Machine-learning estimates, not calculations

At the surrogate r2SCAN+rVV10 level, the monoclinic NbAs₂(10-1)/orthorhombic Ti₉Se₂(010) interface shows a W_sep of 1.9 J m⁻².
At the surrogate r2SCAN+rVV10 level, P-6m2 WN(10-10) on I4/mmm RbAgO(110) (remark: this method failed a lab check: work of separation) shows a W_sep of 0.54 J m⁻².